At 300 K, Hf3Cd3FeF20 has an ML-estimated volume per atom of 15.1 Å^3.
entry: Ni3Cr2SeO11 | ML-estimated volume per atom | 12.12 Å³
"PbTe0.22Se0.33Ga0.35S0.1","ML-estimated volume per atom","28.2 Å³"
Inset: CeN3; ML-estimated average volume per atom = 13.49 Å³.
ML-estimated atomic volume of Mn3Sb4Sm2Te12 at 300 K: 30 Å³
Using RbGaSe2 (R-3m)? Its ML-estimated volume per atom is 30.3 Å³.
The ML-estimated volume per atom of PrGdO3 is usually quoted as 15.0 Å^3.
Short answer: ML-estimated mean atomic volume of ZrNbCrS6 is 18.35 Å^3.
Table 1. Selected properties of Cs3Re2Br10O. ML-estimated atomic volume: 33.3 Å³
Bear in mind that Rb4Hf3Te14 has an ML-estimated volume per atom of 34.7 Å³ per atom.
# room-temperature ML-estimated volume per atom for BaLaNaTe3
value = '37 Å³'
// Gd5Mg5Ge12Fe4Si6 (P4/mmm): ML-estimated volume per atom is 18.26 Å³/atom
Sample: LaSnAs3. Known ML-estimated volume per atom: 24.3 Å³ per atom.
Property summary for Pb2H6Ag4O4F: ML-estimated volume per atom, 12.9 Å^3.